Estimated by a model fitted to DFT

When a defect pair of a missing Si atom and C-site Sb in 3C-silicon carbide is calculated with ML-hybrid DFT (HSE06), the binding energy (positive if they attract) (between neutral defects) is 4.92 eV.

When a defect pair of interstitial Cl and Zr-site Re in zircon (ZrSiO4) is calculated with ML-estimated hybrid DFT (HSE06), the binding energy (positive if they attract) (Fermi level at the valence band's top) is -1.46 eV.

When B interstitial migration in monoclinic zirconia (charge state -1) is calculated with ML-estimated DFT (r2SCAN), the migration barrier is 1.67 eV.

We ran estimated hybrid DFT (HSE06) on a defect pair of In-site Si and In-site Sc in zinc-blende indium phosphide and found that its binding energy (positive if they attract) (Sc_In(0) + Si_In(+1) → Sc_In–Si_In(+1)) is -0.01 eV.

We ran surrogate hybrid DFT (HSE06) on a defect pair of Hf-site W and Hf-site Ta in monoclinic hafnium oxide in #14 (remark: shallow levels aren't counted) and found that its transition level below conduction band (+3/+2) is 3.06 eV.

When a defect pair of interstitial Mn and a native Ga interstitial in wurtzite gallium nitride is calculated with ML-estimated hybrid DFT (HSE06) (remark: shallow levels aren't counted), the transition level above valence band (+4/+3) is 0.74 eV.

When a defect pair of a native O interstitial and Zn-site Re in IGZO in #10 (an ordered alloy) is calculated with surrogate hybrid DFT (HSE06), the binding energy (positive if they attract) (between neutral defects) is 2.26 eV.

We ran ML-hybrid DFT (HSE06) on a defect pair of interstitial vanadium and interstitial vanadium in tetragonal rutile tin dioxide and found that its binding energy (positive if they attract) (between neutral defects) is 1.28 eV.